# Approximate values from a learned model for real and hypothetical materials (not calculations)

Sr3Fe2Cu2GeS2O7 in P-1, triclinic by ML-r²SCAN -> V/N 14.7 Å³/atom
MgVNi6 in P4/mmm, tetragonal by ML-r²SCAN -> N(E_F) 0.554 per eV per atom
In(101) on Bi2O3(010) (bismite structure) by ML-r²SCAN+rVV10 -> interfacial distance 2.47 angstrom
WNCl3 in P-1 by ML-HSE -> estimated E_g^dir 2.88 eV